Predictions of a model fitted to DFT (not calculations):

With ML-HSE06, we obtain for RbKCaF4 [I4mm] an estimated energy gap of 7.99 eV.

With ML-r2SCAN with HSE06 band edges, we obtain for the ErPt2–α-Ga2O3(0001) interface (remark: this method failed a lab check; 4f levels left out) an electron Schottky barrier of 0.29 eV.

With ML-r²SCAN, we obtain for the (103) surface of TaP [I41md] an E_surf of 2.49 J m-2.

Calculations on SrPt2Al2 [P4/nmm] with ML-r²SCAN yield a modulus of rigidity (G) of 27.3 GPa.

With ML-HSE06, we obtain for the Li_Sr defect in Sr2GaNbO6 [I4/m] (remark: further charges may be stable) a (1+/0) level relative to the valence band maximum of 0.54 eV.

With ML-r2SCAN+rVV10, we obtain for Ni3Se2(10-11) (R32)/ZrB2(10-11) (P6/mmm) (remark: this method failed a lab check) an interface separation energy of 2.18 J m-2.

With ML-r2SCAN with HSE06 band edges, we obtain for the HfRh3–F-terminated diamond(111) interface (remark: this method failed a lab check) an electron Schottky barrier of 0.66 eV.

Calculations on BaCo2Ga5 [Immm] with ML-r²SCAN yield an unscreened plasma frequency of 3.16 eV.

With an ML model of the study of a defect (r2SCAN, against HSE06's band edges), we obtain for interstitial Fe in TaON [C2/m] (remark: further charges may be stable) a defect formation energy at mid-gap under the most favorable growth conditions of 0.06 eV.

Calculations on Rb2Bi4O7 [P-31m] with ML-HSE06 yield an estimated energy gap of 3.09 eV.

With ML-r²SCAN, we obtain for SrCa3Sn2 [P6/mmm] a modulus of rigidity (G) of 22.0 GPa.

With an ML model of a learned potential, we obtain for amorphous 89SiO2-11TiO2 (mol%) a volumetric mass density of 2.23 g/cc.